However they are worded, all statements below give machine-learned estimates of the named method's results, not calculations or measurements. Some random noise has been added.

The estimated HSE06 prediction for the defect-pair binding energy (all species neutral, positive for attraction) of the S-on-Si substitution and Ca at a site normally held by Ge in adjacent positions in the SiGe (F-43m) lattice is 3.1 eV.
Modelling a defect pair in germanium with Mg substituting for Ge next to one Pd atom in place of a host Ge atom with estimated HSE06, one finds that the pair binding energy (neutral charge states, negative if unbound) is 1.3 eV.
We report the estimated HSE06 incremental interstitial binding energy for Nb at an interstitial site trapped by a dopant-vacancy complex of composition BV in Ge (Fd-3m) (remark: all defects neutral) as 3.88 eV.
The binding energy (energy released when two neutral defects form a neutral pair) obtained with estimated HSE06 for a complex of a single Ti atom replacing Ge and the Mn-on-Ge substitution at nearest-neighbour separation in germanium is 1.6 eV.
Using estimated HSE06, we find that the binding energy of the added interstitial for a monovacancy with one Al substituted in its first shell in germanium with interstitial Mo attached (remark: all defects neutral) is 2.24 eV.
According to estimated HSE06, the defect binding energy (pair and separate parts all uncharged, positive means bound) for Sc at a site normally held by Si directly beside the Ru-on-Si substitution in SiGe, ordered as zinc blende (the real alloy is random) equals about 0.5 eV.
We consider interstitial Zr bound to a complex of one vacancy and four Zn on adjoining lattice sites in Ge, for which the estimated HSE06 trapping energy (energy released when the neutral cluster binds one more neutral interstitial) is about 2.2 eV.
